Machine-learning estimates for possibly hypothetical materials (not simulated directly)

With ML-HSE06 on a learned potential's paths, we obtain for migration of the Si vacancy in Ba4Si4O11 in No. 4 (ion charge: 2, path: the easiest) a migration barrier of 2.0 eV.

Calculations on AlSc2YN in No. 123 with ML-DFT-r2SCAN yield a bulk modulus of 107 GPa.

Calculations on MgAlAsSe in Pmn21 with ML-DD-r2SCANH with spin-orbit coupling yield an estimated band gap of 3.2 eV.

Calculations on Al6Sr6LiSbO18 in No. 148 with ML-DFT-r2SCAN yield an estimated band gap of 4.4 eV.

Calculations on La2ReGe3 in No. 69 with ML-r2SCAN+rVV10 yield an energy of formation of -0.6 eV per atom.

Calculations on Zn3Na4S5 in No. 62 with ML-r2SCAN+rVV10 yield a mean electron mass of 0.27 electron masses.

With ML-r2SCAN+rVV10, we obtain for Ca(001) deposited on IrO2(100) (remark: this method failed a lab check) a work of separation of 4.4 J/m².

With ML-DFT-r2SCAN, we obtain for a (001)-oriented PdPbF4 surface in No. 140 (from the bulk band edges) an ionization potential of 6.3 eV.